crystal, method, remark, electron barrier [eV]
GaN covered by a-B2Sr2O5, ML-r2SCAN with hybrid band edges, a learned potential made the glass; this method failed a lab check, 2.32
1L-MoSe2 covered by a-Al0.5Mg0.5O0.76N0.33, ML-r2SCAN with hybrid band edges, a learned potential made the glass; this method failed a lab check, 2.01
amorphous Zr0.8Sc0.2O1.9 on Si, ML-r2SCAN with hybrid band edges, a learned potential made the glass; this method failed a lab check, 1.19
amorphous Al0.6Ti0.4O1.7 on SiGe, ML-r2SCAN with hybrid band edges, a learned potential made the glass; this method failed a lab check, 1.04